* ZnMnP2O7 [P21/c]: ML-HSE06 predicted band-gap energy 5.05 eV
* C15H24N2O4 [P1, triclinic]: ML-HSE06 predicted band-gap energy 5.42 eV
* ScPt2Al [Fm-3m]: ML-HSE06 predicted band-gap energy 0.00 eV
* Ba5Te3O11 [Immm, orthorhombic]: ML-HSE06 predicted band-gap energy 2.15 eV
* Nb3AsS3 [P63/m, hexagonal]: ML-HSE06 predicted band-gap energy 0.00 eV
* CaBeO2 [I-42d]: ML-DD-RSH-CAM predicted band-gap energy 8.46 eV
* Cd2BeS3 [Cc, monoclinic]: ML-DD-RSH-CAM with spin-orbit coupling predicted band-gap energy 3.49 eV
* ordered Mg0.75Cd0.25Ni3Te4 [I-4m2, tetragonal]: ML-HSEsol predicted band-gap energy 0.11 eV
* V3TaO4 [P-43m]: ML-HSE06 predicted band-gap energy 0.15 eV
* Al2CuLa3O9 [P-3c1, trigonal]: ML-HSE06 predicted band-gap energy 2.51 eV
* ScBaNaF6 [P-31c, trigonal]: ML-HSE06 predicted band-gap energy 9.32 eV
* SrCuSeF [P4/nmm]: ML-HSE06 predicted band-gap energy 2.54 eV